{"compound": "La2ScAl2Pt4", "space_group": "R-3m, no. 166", "method": "ML-PBEsol with spin–orbit coupling", "room-temperature resistivity [μΩ·cm]": 54}
{"compound": "Ca9Sc3Ta4Al8Fe24", "space_group": "R3m, no. 160", "method": "ML-DFT-r2SCAN", "ħω_p [eV]": 1.63}
{"compound": "Ag2MgGeS4", "space_group": "I-42m, no. 121", "system": "Ag vacancy defect", "method": "ML-r2SCAN with HSE06 band edges", "remark": "further charges may be stable", "transition level ε(0/−) measured from the VBM [eV]": 0.21}
{"compound": "amorphous Sr-Si-O-N (cation ratio Sr:Si = 68:32, N/(N+O) = 0.25)", "method": "ML-DFT-r2SCAN", "remark": "a learned potential made the glass", "predicted band gap including tail states [eV]": 2.33}